Note: every value here is a machine-learned estimate of the named method's result; none was calculated or measured. Some random noise has been added.

Our ML-HSE06 estimate of the neutral complex binding energy for Hf at a site normally held by W next to an added Hf atom on top of the layer in monolayer WS2 is 1.20 eV.
For a single Be atom replacing Si at the interface that Si(111) forms with Ru (remark: an idealized interface), we find the ML-r2SCAN energy of segregation (dopant at the optimal interface site minus dopant in the semiconductor) to be about -1.8 eV.
We report the ML-r2SCAN relaxed film-substrate work of separation for Ni(111)/N-ended ε-Fe2N-type Ta2N(-12-11) with Cl at an areal density of 12.7 nm^-2 between film and substrate (remark: not checked against measurements) as 1.1 J/m².
In the case of the NiAl(110)/N-ended tungsten carbide-type TaN(10-12) interface after the addition of 13.2 C atoms per square nanometre (remark: not checked against measurements), the relaxed film-substrate work of separation from ML-r2SCAN is about 0.9 J/m².
In this work, the pair binding strength (energy by which the neutral pair lies below its separate neutral constituents) for Ru at a site normally held by Ge adjacent to the Nb interstitial in SiGe, ordered as zinc blende (the real alloy is random) at the ML-HSE06 level is 1.51 eV.
Within ML-HSE06, the incremental binding energy (separate cluster and interstitial minus the combined complex, all neutral) for the Zr_i defect added to the vacancy-dopant cluster Zn4V in silicon comes to 2.63 eV.
